Properties predicted by machine learning for materials that may not exist (not first-principles results):

formula & symmetry & theory & F$_{vib}$ including zero-point energy at 298 K [meV/atom] \\
\hline
GaAg2Ge3Ru3Au6 & P212121 & ML-r²SCAN & -46 \\